Properties predicted by machine learning for materials that may not exist (not calculations):

With ML-r2SCAN, we obtain for La3Y3Nb2Al6Cu4Pd15 in P4/mmm an energy of the lowest-lying plasmon of 12.6 eV.